# Estimates from a network trained on simulations for known or invented materials

* film of NbSb on Al2O3, with 7 interfacial O atoms per nm²: ML-DFT-r2SCAN (remark: a learned potential made the glass) unrelaxed work of adhesion 1.76 J m-2
* film of W3Rh on HfO2, with 7 interfacial O atoms per nm²: ML-DFT-r2SCAN (remark: a learned potential made the glass) unrelaxed work of adhesion 2.53 J m-2
* film of crystalline Cr3Hf on HfO2: ML-DFT-r2SCAN (remark: a learned potential made the glass) unrelaxed work of adhesion 3.85 J m-2
* largely disordered ReBe on amorphous ZrO2 with 4.5 O/nm² between them: ML-DFT-r2SCAN (remark: a learned potential made the glass) unrelaxed work of adhesion 3.48 J m-2
* film of crystalline VWN2 on ZrO2, with 4.5 interfacial O atoms per nm²: ML-DFT-r2SCAN (remark: a learned potential made the glass) unrelaxed work of adhesion 3.95 J m-2
* film of Pb3Ti on Al2O3: ML-DFT-r2SCAN (remark: a learned potential made the glass) unrelaxed work of adhesion 0.43 J m-2
* crystalline WMgC2 on amorphous Al2O3: ML-DFT-r2SCAN (remark: a learned potential made the glass) unrelaxed work of adhesion 1.76 J m-2
* Cr3Al on amorphous SiO2: ML-DFT-r2SCAN (remark: a learned potential made the glass) unrelaxed work of adhesion 0.97 J m-2